Machine-learning estimates, not calculations

With ML-predicted r2SCAN+rVV10, we obtain for F-43m CdS(100) on Fm-3m MgS(100) a work of separation of 0.43 J/m².
With ML-predicted r2SCAN+rVV10, we obtain for BaSe3(100) (P-42_1m) on a GaSb(110) (F-43m) substrate a work of separation of 0.51 J/m².
With ML-predicted r2SCAN+rVV10, we obtain for Cmcm ZrSi2(021) on P6/mmm LaCu2(0001) a work of separation of 2.91 J/m².
With ML-predicted r2SCAN+rVV10, we obtain for Pbcn W2C(111) on Immm Na2PtO2(011) (remark: this method failed a lab check: work of separation) a work of separation of 1.39 J/m².
With ML-predicted r2SCAN+rVV10, we obtain for Y4C5(010) (Pbam) on a Nb3Te(100) (Pm-3n) substrate a work of separation of 3.06 J/m².
With ML-predicted r2SCAN+rVV10, we obtain for In(101) (I4/mmm) on a Cu(110) (Fm-3m) substrate a work of separation of 2.28 J/m².
With ML-predicted r2SCAN+rVV10, we obtain for TiRu(111) (Pm-3m) on a Bi2Ru2O7(111) (Fd-3m) substrate a work of separation of 3.7 J/m².
With ML-predicted r2SCAN+rVV10, we obtain for V6Si5(011) (Ibam) on an YSi(010) (Cmcm) substrate a work of separation of 2.51 J/m².
Calculations on RbLaSe2(11-20) (R-3m) on a Sr3V2O8(01-12) (R-3m) substrate with ML-predicted r2SCAN+rVV10 yield a work of separation of 0.8 J/m².
With ML-predicted r2SCAN+rVV10, we obtain for TaRu(101) (P4/mmm) on a Bi2Te3(0001) (R-3m) substrate (remark: this method failed a lab check: work of separation) a work of separation of 1.94 J/m².
With ML-predicted r2SCAN+rVV10, we obtain for P63/mmc NbSe2(0001) on Fm-3m TbAs(100) a work of separation of 0.8 J/m².
Calculations on P-3m1 Sb2Te(0001) on R-3m RbLuSe2(0001) with ML-predicted r2SCAN+rVV10 (remark: this method failed a lab check: work of separation) yield a work of separation of 0.3 J/m².
With ML-predicted r2SCAN+rVV10, we obtain for Ru5Si3(010) (Pbam) on a ScSe(100) (Fm-3m) substrate a work of separation of 2.68 J/m².
With ML-predicted r2SCAN+rVV10, we obtain for Cs(111) (Im-3m) on a Ta2Ni(110) (I4/mcm) substrate a work of separation of 0.88 J/m².
Calculations on Ca3BiN(100) (Pm-3m) on a NaBr(110) (Fm-3m) substrate with ML-predicted r2SCAN+rVV10 yield a work of separation of 0.46 J/m².
Calculations on NbP(001) (I4_1md) on a CuAlTe2(110) (I-42d) substrate with ML-predicted r2SCAN+rVV10 (remark: this method failed a lab check: work of separation) yield a work of separation of 2.31 J/m².